Formula  Symmetry  System  Method  Remark  Result
CdZn26S27  F-43m  interstitial cadmium diffusion, ion charge: 1, path: the easiest  ML-r²SCAN+rVV10 on a learned potential's paths  -  migration energy 0.59 eV
TmTa2CoC4  R3m  -  ML-r²SCAN, quasi-harmonic to first order  -  α_V/3 at room temperature (r2SCAN) 6.5 ppm/°C
(11-20) BeCdSi2Sb4 surface  P-3  -  an ML model of the study of adsorption in HSE06+D4 (starting from r²SCAN's structures)  -  oxygen adsorption energy E_ads at the HSE06-D4 level -0.92 eV
amorphous Sb24Te33S32Se11  -  -  ML-r²SCAN+rVV10  a learned potential made the glass  density 4.85 g cm⁻³
a-B2O3-MgO-SiO2-P2O5 (30 mol% MgO, 27.1 mol% SiO2 and 12.9 mol% P2O5, balance B2O3)  -  -  ML-r²SCAN with HSE06's shift  a learned potential made the glass; this method failed a lab check  estimated optical band gap E_g from the Tauc plot 7.36 eV
Rb3Ac2BiS6  C2/m  -  ML-GW (G0W0@r²SCAN)  -  estimated band gap 4.12 eV
Ni3Si on 6H-SiC(0001)  -  -  ML-r²SCAN  -  energy per unit interface area 1.54 J/m^2
KNiPO4  Pnma  -  ML-r²SCAN+U  -  electron effective mass m* 16.9 m0
Ba3Hf2CO9  Cc  -  ML-r²SCAN  -  estimated band gap 4.35 eV
1L-Bi2Te3 in contact with Cr (110)  -  -  ML-r²SCAN+rVV10 with HSE06 band edges  this method failed a lab check  Schottky barrier Φ_n -0.68 eV
CoSn2 on InGaP2(001)  -  -  ML-r²SCAN  -  energy per unit interface area 0.61 J/m^2
a-As17Se83  -  -  an ML model of a learned potential  -  density 4.15 g cm⁻³